crystal, symmetry, method, result
Sc2RhAu3, R-3m, ML-DFT (r2SCAN), percentage of solar radiation absorbed by an opaque slab 40.9 %
Zr3RhAl3Ge2, P-62m, ML-DFT (r2SCAN), elastic constant C44 93.6 GPa
PdNb7O12, P1, ML-r2SCAN+U and HSE06, clamped-ion polarisability 44.3 Å³ per formula unit
TiCuIr, P63/mmc, ML-DFT (r2SCAN), ρλ product along the best axis 15.7 ×10⁻¹⁶ Ω m²